CaLa2HfO6 (space group R3), at 300 K by ML-r2SCAN → κ_lat without phonon-isotope scattering 4.1 W m⁻¹ K⁻¹
strontium cadmium arsenide Sr2CdAs2 (space group Cmc2_1, no. 36) by ML-r2SCAN+rVV10 → r2SCAN-BTE orientationally averaged lattice thermal conductivity at 300 K in the isotopically pure limit 1.90 W m⁻¹ K⁻¹
YAgTe2 (space group P212121), at 300 K by ML-r2SCAN → κ_lat without phonon-isotope scattering 0.72 W m⁻¹ K⁻¹
mercury cadmium zinc selenide Hg3CdZn4Se8 (space group P-4, no. 81), temperature: 300 by ML-r2SCAN+rVV10 → r2SCAN-BTE orientationally averaged lattice thermal conductivity at 300 K in the isotopically pure limit 0.97 W m⁻¹ K⁻¹
strontium thallium gold oxide Sr2TlAuO4 (space group P-6m2, no. 187), at 300 K by ML-r2SCAN → κ_lat without phonon-isotope scattering 5.1 W m⁻¹ K⁻¹
magnesium zinc mercury phosphide Mg6Zn2HgP6 (space group C2/m, no. 12), at 300 K by ML-r2SCAN → κ_lat without phonon-isotope scattering 1.16 W m⁻¹ K⁻¹
K3Tl3Hg4Bi2O12 (space group C2/m, no. 12), at 300 K by ML-r2SCAN → κ_lat without phonon-isotope scattering 1.33 W m⁻¹ K⁻¹
sodium lead manganese oxide NaPbMnO4 (space group C2/m, no. 12), at 300 K by ML-r2SCAN → κ_lat without phonon-isotope scattering 4.1 W m⁻¹ K⁻¹
Sr4TeSe3 (space group R-3m, no. 166), at 300 K by ML-r2SCAN+rVV10 → κ_lat without phonon-isotope scattering 6.9 W m⁻¹ K⁻¹
LaZrGeSeO3F7 (space group P1, no. 1), temperature: 300 by ML-r2SCAN → r2SCAN-BTE orientationally averaged lattice thermal conductivity at 300 K in the isotopically pure limit 0.93 W m⁻¹ K⁻¹
cesium aluminum silver telluride Cs2AlAg11Te8 (space group P2/c, no. 13), temperature: 300 by ML-r2SCAN → r2SCAN-BTE orientationally averaged lattice thermal conductivity at 300 K in the isotopically pure limit 0.240 W m⁻¹ K⁻¹
radium magnesium oxide RaMg2O3 (space group Cc, no. 9), temperature: 300 by ML-r2SCAN → r2SCAN-BTE orientationally averaged lattice thermal conductivity at 300 K in the isotopically pure limit 3.3 W m⁻¹ K⁻¹
BiSbCl6 (space group Pmn2_1, no. 31), temperature: 300 by ML-r2SCAN+rVV10 → r2SCAN-BTE orientationally averaged lattice thermal conductivity at 300 K in the isotopically pure limit 0.47 W m⁻¹ K⁻¹
calcium lead fluoride CaPb2F6 (space group P2_1/m, no. 11), temperature: 300 by ML-r2SCAN → r2SCAN-BTE orientationally averaged lattice thermal conductivity at 300 K in the isotopically pure limit 1.14 W m⁻¹ K⁻¹
gadolinium indium oxide GdIn3O6 (space group P-3m1, no. 164), at 300 K by ML-r2SCAN → κ_lat without phonon-isotope scattering 8.4 W m⁻¹ K⁻¹
Ba3S2O9 (space group R-3c, no. 167), at 300 K by ML-r2SCAN → κ_lat without phonon-isotope scattering 1.28 W m⁻¹ K⁻¹
Ba5CaP8 (space group Cmc21) by ML-r2SCAN+rVV10 → r2SCAN-BTE orientationally averaged lattice thermal conductivity at 300 K in the isotopically pure limit 1.40 W m⁻¹ K⁻¹
platinum zirconium bromide PtZrBr6 (space group P-31c, no. 163), at 300 K by ML-r2SCAN → κ_lat without phonon-isotope scattering 0.73 W m⁻¹ K⁻¹
BeCdGe2P4 (space group I-4, no. 82) by ML-r2SCAN+rVV10 → r2SCAN-BTE orientationally averaged lattice thermal conductivity at 300 K in the isotopically pure limit 22.2 W m⁻¹ K⁻¹
Sn(OH)I (space group P21/m), at 300 K by ML-r2SCAN → κ_lat without phonon-isotope scattering 1.27 W m⁻¹ K⁻¹
BaSiSe3 (space group C2/m, no. 12), at 300 K by ML-r2SCAN+rVV10 → κ_lat without phonon-isotope scattering 0.70 W m⁻¹ K⁻¹
Mg5Ni3Ta4O18 (space group P3), at 300 K by ML-r2SCAN+U → κ_lat without phonon-isotope scattering 5.8 W m⁻¹ K⁻¹
MgAlSbSe (space group R3m, no. 160), at 300 K by ML-r2SCAN+rVV10 → κ_lat without phonon-isotope scattering 17.6 W m⁻¹ K⁻¹
Mg2GeO4 (magnesium orthogermanate) (space group R-3, no. 148), temperature: 300 by ML-r2SCAN → r2SCAN-BTE orientationally averaged lattice thermal conductivity at 300 K in the isotopically pure limit 10.0 W m⁻¹ K⁻¹